Estimates, from a fitted model

Columns: ML-estimated direct gap [eV]; ML-estimated volume per atom [Å³]
BaHgSnSe4 [Ama2], 2.2 31.0
Cs2 Mo2 O16 S3 [P-42₁m, no. 113], 3.4 16.04
Cl2 H12 Sr7, 4.9 16.23
Ge1 O4 Ta1, 4.2 11.10
Ga4 S3, 2.2 20.9
Ge₀.₂Sn₀.₈Se, 0.9 26.1
SiIn6Te10, 1.3 34.1
Sn₀.₅Ge₀.₅O, 2.6 16.19